Machine-learning estimates for known or invented materials

With ML-DFT-r2SCAN, we obtain for a-Fe0.75Ta0.08W0.05B0.12 (remark: a learned potential made the glass; the modulus is about 15% above a fully relaxed glass's) an elastic modulus of 161 GPa. Calculations on non-crystalline Si0.63Al0.21B0.16O1.815 with ML-r²SCAN+rVV10 (remark: a learned potential made the glass) yield an elastic modulus of 64 GPa. Calculations on amorphous Si88La12 oxynitride with 21% N with ML-r²SCAN+rVV10 (remark: a learned potential made the glass) yield an elastic modulus of 94 GPa. Calculations on non-crystalline La0.42Zr0.29Hf0.29O1.79 with ML-r²SCAN+rVV10 (remark: a learned potential made the glass) yield an elastic modulus of 109 GPa. With ML-DFT-r2SCAN, we obtain for a-Fe0.67Co0.14Zr0.14B0.05 (remark: a learned potential made the glass; the modulus is about 15% above a fully relaxed glass's) an elastic modulus of 131 GPa. Calculations on amorphous Hf76Mg19Fe5 oxide with ML-r²SCAN+rVV10 (remark: a learned potential made the glass) yield an elastic modulus of 144 GPa. With ML-r²SCAN+rVV10, we obtain for non-crystalline Zr0.51Hf0.29Ba0.2O1.8 (remark: a learned potential made the glass) an elastic modulus of 104 GPa. With ML-r²SCAN+rVV10, we obtain for non-crystalline Si0.41Te0.34Se0.25 (remark: a learned potential made the glass) an elastic modulus of 20.3 GPa. With ML-r²SCAN+rVV10, we obtain for non-crystalline In0.08Te0.46Se0.46 (remark: a learned potential made the glass) an elastic modulus of 19.2 GPa. With ML-r²SCAN+rVV10, we obtain for non-crystalline Ge0.03Te0.84Se0.13 (remark: a learned potential made the glass) an elastic modulus of 18.4 GPa. Calculations on non-crystalline Ti0.7Hf0.26W0.04O2.04 with ML-r²SCAN+rVV10 (remark: a learned potential made the glass) yield an elastic modulus of 125 GPa. With ML-r²SCAN+rVV10, we obtain for amorphous Ta62Ge16Sb14Mo8 oxide (remark: a learned potential made the glass) an elastic modulus of 83 GPa. With ML-r²SCAN+rVV10, we obtain for amorphous Nb66Zr18Ta16 oxide (remark: a learned potential made the glass) an elastic modulus of 79 GPa. With ML-r²SCAN+rVV10, we obtain for amorphous Si72H22Al6 at 2.344 g/cm³ (remark: a learned potential made the glass) an elastic modulus of 105 GPa. With ML-r²SCAN+rVV10, we obtain for amorphous Al54Si46 oxynitride with 40% N (remark: a learned potential made the glass) an elastic modulus of 171 GPa. Calculations on non-crystalline Pb0.2Ge0.16Sb0.2S0.44 with ML-r²SCAN+rVV10 (remark: a learned potential made the glass) yield an elastic modulus of 25.5 GPa. Calculations on amorphous Sb95Hf5 oxide with ML-r²SCAN+rVV10 (remark: a learned potential made the glass) yield an elastic modulus of 78 GPa. With ML-r²SCAN+rVV10, we obtain for non-crystalline Ge0.1As0.16Te0.09Se0.65 (remark: a learned potential made the glass) an elastic modulus of 14.3 GPa. Calculations on non-crystalline Si0.23Sb0.77 with ML-r²SCAN+rVV10 (remark: a learned potential made the glass) yield an elastic modulus of 36.3 GPa. Calculations on non-crystalline Ge0.04Te0.32Se0.64 with ML-r²SCAN+rVV10 (remark: a learned potential made the glass) yield an elastic modulus of 15.1 GPa. With ML-r²SCAN+rVV10, we obtain for non-crystalline Ge0.42Sn0.35Si0.23O2 (remark: a learned potential made the glass) an elastic modulus of 69 GPa. With ML-r²SCAN+rVV10, we obtain for non-crystalline Zn0.51P0.29W0.16Al0.04O1.775 (remark: a learned potential made the glass) an elastic modulus of 59 GPa. Calculations on amorphous N56Zr22H22 at 2.031 g/cm³ with ML-r²SCAN+rVV10 (remark: a learned potential made the glass) yield an elastic modulus of 114 GPa. With ML-DFT-r2SCAN, we obtain for non-crystalline W0.38Mo0.14B0.48 (remark: a learned potential made the glass; the modulus is about 15% above a fully relaxed glass's) an elastic modulus of 296 GPa.